Surrogate-model predictions

1. monoclinic HfO2, one Re atom in place of a host Hf atom and Li at an interstitial site on neighbouring sites: ML-estimated HSE06 (remark: shallow levels aren't counted) +1/0 level relative to the VBM 4.45 eV